1. IrBi2C3Se4S2Cl5 (space group C2/m): ML-hybrid DFT (HSE06) predicted energy gap 2.00 eV
2. TaAsO6Te (space group P21): ML-DD-RSH-CAM with spin-orbit coupling predicted energy gap 5.70 eV
3. K6CuSi2O8 (space group P-1): ML-hybrid DFT (HSE06) predicted energy gap 3.86 eV
4. CeSr2Li2Se5 (space group C2/m): ML-hybrid DFT (HSE06) predicted energy gap 1.77 eV
5. Ga10La3Li (space group Pmmm): ML-hybrid DFT (HSE06) predicted energy gap 0.00 eV
6. Cu5Co2Al6Li3S16 (space group I-4): ML-HSE06+D3 predicted energy gap 1.65 eV
7. Mo3Fe7O18 (space group P42/mcm): ML-hybrid DFT (HSE06) predicted energy gap 0.77 eV
8. CsPtVSe3 (space group I-4): ML-hybrid DFT (HSE06) predicted energy gap 0.94 eV
9. Mg4Ti6B2Pb2S19 (space group R-3m): ML-hybrid DFT (HSE06) predicted energy gap 0.78 eV
10. FrLiZnS2 (space group I-4m2): ML-hybrid DFT (HSE06) predicted energy gap 3.49 eV
11. Ca6La6Ga18GeAu6S35 (space group P1): ML-hybrid DFT (HSE06) predicted energy gap 1.83 eV
12. Rh3K3GeO8 (space group R-3m): ML-hybrid DFT (HSE06) predicted energy gap 3.33 eV